Predictions of a model fitted to DFT (not first-principles results):

| Formula | Space group | Case | Theory | VBM depth below vacuum [eV] |
|---|---|---|---|---|
| Hf2O3S | #129 | (103) surface plane | ML-r2SCAN | 5.76 |